orthorhombic PdSiS₃ in Cmmm by ML-r2SCAN => electron effective mass m* 0.6 mₑ
orthorhombic Pb₆Sb₂O₁₃ in Cmc2₁ by ML-r2SCAN => ε∞ 5.6
amorphous Si₀.₅₇Al₀.₃₅Y₀.₀₈O₀.₆₃N₀.₇₇ by ML-r2SCAN+rVV10 (remark: a learned potential made the glass) => Young's modulus (Y) 176 GPa
trigonal Sn₂Bi₂S₅ in P3̄m1 by ML-r2SCAN and r2SCAN+rVV10 => ε∞ 17
hexagonal Am₁₀As₃O₃ in P6̄2m by ML-r2SCAN+rVV10 => ΔEf -1.7 eV atom⁻¹
NiGe(101) (Pnma)/LiO(112̄0) (P6₃/mmc), lattice match 3 by ML-r2SCAN+rVV10 (remark: this method failed a lab check) => work of separation 2.4 J m-2
CdC4N2H4Cl2 in C2/m, C vacancy by ML-r2SCAN+rVV10 with HSE06 band edges (remark: further charges may be stable) => transition level ε(0/-1) measured from the VBM 3.4 eV
Ag2Ge2RuS5 in Cc, Ru vacancy by ML-r2SCAN+rVV10 with HSE06 band edges (remark: further charges may be stable) => transition level ε(0/-1) measured from the VBM 0.6 eV